Estimated by a model fitted to DFT

{"compound": "LaMg3(111) with a LuS(100) overlayer", "method": "ML-estimated r2SCAN+rVV10", "work of interfacial separation [J/m^2]": 1.3}
{"compound": "Y3Ge4(001) with a Ti2InN(0001) overlayer", "method": "ML-estimated r2SCAN+rVV10", "work of interfacial separation [J/m^2]": 3.5}
{"compound": "film of Pt3Sn(111) on Ti-terminated Ti3SiC2(0001) (312 MAX structure)", "method": "ML-estimated r2SCAN+rVV10", "remark": "this method has passed no lab check, and failed one on pairs that react", "work of separation (WoS) [J/m^2]": 5}
{"compound": "RbLuS2(0001) with a BaCu4S3(010) overlayer", "method": "ML-estimated r2SCAN+rVV10", "work of interfacial separation [J/m^2]": 0.9}